Surrogate-model predictions

Q: What does ML-predicted HSE06 give for a nearest-neighbor pair of W replacing a C atom and substitutional Si on the C sublattice in C (Fd-3m)?
A: The binding energy (Fermi level at the conduction band's bottom) is -0.34 eV.

Q: What does estimated HSE06 give for aluminum on the germanium site paired with sulfur on the oxygen site in quartz-type GeO2?
A: The pair binding energy for a Fermi level at mid-gap is 0.14 eV.

Q: What does ML-estimated HSE06 give for the K interstitial next to Te at a site normally held by N in β-Si3N4?
A: The neutral-state association energy is 2.51 eV.

Q: What does ML-predicted HSE06 give for one Sr atom in place of a host Zr atom with a single Zr vacancy as its nearest neighbour in Hf0.5Zr0.5O2 in hafnia's polar orthorhombic form, with Hf and Zr in alternate (001) planes?
A: The binding energy (positive if they attract) (Sr_Zr(-2) + v_Zr(-4) → Sr_Zr–v_Zr(-6)) is -0.68 eV.